Surrogate-model predictions

α-quartz SiO2, one As atom in place of a host Si atom with the Fe_i defect as its nearest neighbour / ML-HSE06 (remark: shallow levels aren't counted) / transition level above valence band (+3/+2): 0.28 eV
Hf0.5Zr0.5O2 in hafnia's polar orthorhombic form, with Hf and Zr in alternate (001) planes, Ta_Zr-W_Hf complex / ML-predicted HSE06 (remark: shallow levels aren't counted) / ε(+1/0) − E_V: 4.57 eV
hexagonal La2O3, 1NN complex of interstitial Fe with S occupying one O site / estimated HSE06 (remark: shallow levels aren't counted) / 0/-2 ionization level above the VBM: 5.04 eV
4H-SiC, Ga_Si-N_i complex / estimated HSE06 (remark: shallow levels aren't counted) / thermodynamic -1/-2 level above the valence band: 2.67 eV
Si-I, extra, interstitial chlorine atom beside an Au_Si substitution / estimated HSE06 (remark: shallow levels aren't counted) / +2/+1 ionization level above the VBM: 0.01 eV
polar orthorhombic HfO2, Ni_Hf-N_i complex / ML-HSE06 (remark: shallow levels aren't counted) / position of the -3/-4 level above the VBM: 5.17 eV
α-Al2O3 [R-3c], 1NN complex of one Cr atom in an interstitial position with Zn at a site normally held by Al / estimated HSE06 (remark: shallow levels aren't counted) / 0/-1 level, VBM-referenced: 5.79 eV
monoclinic Ga2O3, Mo substituting for Ga paired with the Mo_Ga substitutional defect at nearest-neighbour distance / ML-predicted HSE06 (remark: shallow levels aren't counted) / +2/+1 thermodynamic level (from VBM): 2.72 eV
InGaZnO4 [P2/m], single Li atom replacing Ga next to Sr occupying one In site, an ordered alloy / ML-HSE06 (remark: shallow levels aren't counted) / thermodynamic charge transition level (-2/-3) from the valence band: 1.69 eV
rhombohedral perovskite LaAlO3, Li on the Al sublattice immediately neighbouring one Ca atom in place of a host La atom / ML-predicted HSE06 (remark: shallow levels aren't counted) / location of ε(0/-1) above the valence band edge: 0.7 eV
wurtzite AlN [P63mc], As occupying one N site and Ge occupying one Al site on neighbouring sites / ML-HSE06 (remark: shallow levels aren't counted) / thermodynamic charge transition level (+3/+2) from the valence band: 0.04 eV
wurtzite ZnO, Sn_Zn-Y_Zn pair / ML-estimated HSE06 (remark: shallow levels aren't counted) / transition level above valence band (+2/+1): 2.08 eV
wurtzite GaN, K_i interstitial beside carbon replacing a gallium atom / ML-predicted HSE06 (remark: shallow levels aren't counted) / ε(+2/0) referenced to the valence band edge: 2.81 eV
cubic diamond (C), nearest-neighbour configuration of the F_i defect and an extra H atom between lattice sites / ML-predicted HSE06 (remark: shallow levels aren't counted) / thermodynamic charge transition level (-1/-2) from the valence band: 5.04 eV
anatase (TiO2), V_O defect paired with the Si-on-O substitution at nearest-neighbour distance / surrogate HSE06 (remark: shallow levels aren't counted) / thermodynamic charge transition level (+2/0) from the valence band: 3.07 eV
hafnon, HfSiO4, Ag_Si-Be_Si complex / ML-HSE06 (remark: shallow levels aren't counted) / +1/0 thermodynamic level (from VBM): 0.65 eV
CaF2 [Fm-3m], substitutional Cl on the F sublattice paired with substitutional Te on the F sublattice / surrogate HSE06 (remark: shallow levels aren't counted) / transition level above valence band (+4/+3): 1.05 eV
hexagonal BN, Ag_B-Ta_B complex / ML-estimated HSE06 (remark: shallow levels aren't counted) / transition level for +1/0 relative to the VBM: 1.6 eV
zinc-blende GaAs, one Fe atom in an interstitial position in the first coordination shell of the Cl_As substitutional defect / ML-predicted HSE06 (remark: shallow levels aren't counted) / transition level for +1/0 relative to the VBM: 0.87 eV
monoclinic ZrO2, Ga on O's site next to Ga on Zr's site / ML-estimated HSE06 (remark: shallow levels aren't counted) / transition level for -2/-3 relative to the VBM: 4.46 eV
zinc-blende CdTe, complex of silver on the cadmium site and arsenic substituting for tellurium / ML-estimated HSE06 (remark: shallow levels aren't counted) / -1/-2 level, VBM-referenced: 0.69 eV
beta-Si3N4 [P63/m], nearest-neighbour pair of Ca on the Si sublattice and the Na-on-Si substitution / surrogate HSE06 (remark: shallow levels aren't counted) / energy of the +1/0 transition above the valence band top: 0.6 eV
2H-WSe2 [P63/mmc], Al_W-La_W pair / ML-estimated HSE06 (remark: shallow levels aren't counted) / -1/-2 ionization level above the VBM: 0.77 eV
quartz-type GeO2, nearest-neighbor pair of a Li atom at an interstitial site and Ni substituting for Ge / ML-HSE06 (remark: shallow levels aren't counted) / location of ε(+1/0) above the valence band edge: 1.62 eV
molybdenite (MoS2) [P63/mmc], Ti at a site normally held by Mo immediately neighbouring Y substituting for Mo / ML-HSE06 (remark: shallow levels aren't counted) / -2/-3 ionization level above the VBM: 1.25 eV
bulk 2H-WS2, S monovacancy and La substituting for W side by side / ML-HSE06 (remark: shallow levels aren't counted) / +1/0 level relative to the VBM: 0.3 eV
rutile SnO2, Mg_Sn-Si_O complex / ML-predicted HSE06 (remark: shallow levels aren't counted) / position of the +4/+2 level above the VBM: 1.54 eV
bixbyite Y2O3, complex of a single Lu atom replacing Y and substitutional K on the Y site at nearest-neighbour separation / surrogate HSE06 (remark: shallow levels aren't counted) / +1/0 thermodynamic level (from VBM): 0.55 eV